Estimates, from a fitted model

ML-estimated mean atomic volume [Å³]
Ag3H24V5O26 = 9.7
KH3SeO5 = 12.9
Te2IFeO5 = 17.5
Mg3B4Sr2O11 = 10.9
Na3Ca3BeAl6F29 = 12.0
RbAu4O6 = 16.1
CsDyH2C2SeO9 = 13.9
Sc(MnAl)6 = 14.4
HfF3 [Pm-3m] = 16.9
Ce5In3 = 31
Si(SO3)2 = 13.5
Tb4Si0.6Ge0.4Br6 = 30
Rb2OsCCl5O = 26
ScSrRhO4 [Imma] = 12.3
Te4H4INF2 = 19.7
Pr5O3 [Pnma] = 22
HfGe0.92Te0.8S0.2 = 21
DySi2Re2 = 16.6
NaCl0.2F0.8 = 14.9
YbH7Si2P2O8 = 10.8
CsLi6Au2O6F = 12.7
GdErAs2O8 = 13.3
Co2Sb = 14.2
Cd2.7Hg0.3H2CSeO8 [Pnma] = 12.1
Ga5Ag3O9 = 12.3
Ca2PH4F13 = 11.4
As2CaH8O14V2 = 10.1
CsNbV0.3P1.7O8 = 16.1
KPH3ClO3 = 14.4
K4Hf2Ge3O12 = 14.8
LiFeSiO4 = 10.3
YCuH3SO7 = 10.4